# Surrogate-model predictions for materials that may not exist

At the ML-r2SCAN+rVV10 level, (Ta₂O₅)₀.₄₈₁(SrO)₀.₅₁₉ glass (remark: a learned potential made the glass) shows a Young's modulus of 72 GPa. At the ML-r2SCAN level, glassy Ca₇₇Mg₂₃ (at.%) (remark: a learned potential made the glass; the modulus is about 15% above a fully relaxed glass's) shows a Young's modulus of 18.6 GPa. According to ML-r2SCAN+rVV10, a-Al33Zr4.7Ge1.2O61.2 (remark: a learned potential made the glass) has a Young's modulus of 156 GPa. At the ML-r2SCAN+rVV10 level, Ca₀.₄₅Hf₀.₄₁B₀.₁₄O₀.₅₉N₀.₅₉ glass (remark: a learned potential made the glass) shows a Young's modulus of 96 GPa. At the ML-r2SCAN+rVV10 level, Y₆₀N₃₅O₅ glass (at.%, 2.279 g/cc) (remark: a learned potential made the glass) shows a Young's modulus of 90 GPa. At the ML-r2SCAN+rVV10 level, (SnO₂)₀.₆₀₁(In₂O₃)₀.₁₈₂(Al₂O₃)₀.₁₄(Ga₂O₃)₀.₀₇₇ glass (remark: a learned potential made the glass) shows a Young's modulus of 127 GPa. At the ML-r2SCAN+rVV10 level, Si₀.₇₁Zr₀.₂₉O₁.₅₃N₀.₃₁ glass (remark: a learned potential made the glass) shows a Young's modulus of 95 GPa. At the ML-r2SCAN+rVV10 level, Hf₄₉W₄₄H₇ glass (at.%, 3.318 g/cc) (remark: a learned potential made the glass) shows a Young's modulus of 248 GPa. According to ML-r2SCAN+rVV10, (BaO)₀.₇₃₄(Bi₂O₃)₀.₂₆₆ glass (remark: a learned potential made the glass) has a Young's modulus of 33.6 GPa. At the ML-r2SCAN+rVV10 level, a-Si30.8Y3O66.2 (remark: a learned potential made the glass) shows a Young's modulus of 68 GPa. According to ML-r2SCAN+rVV10, (SiO₂)₀.₃₈(GeO₂)₀.₃₄₈(TiO₂)₀.₁₈₅(Ta₂O₅)₀.₀₈₇ glass (remark: a learned potential made the glass) has a Young's modulus of 61 GPa. According to ML-r2SCAN+rVV10, amorphous Sb77W23 oxide (remark: a learned potential made the glass) has a Young's modulus of 64 GPa.